Surrogate-model predictions (not simulated directly).

[ML-r²SCAN+rVV10 with HSE06 band edges] HgBaSe₂ (Pmc2₁), F_Se, in the growth that favours it most (remark: further charges may be stable): formation energy with Fermi level in mid gap = 0.99 eV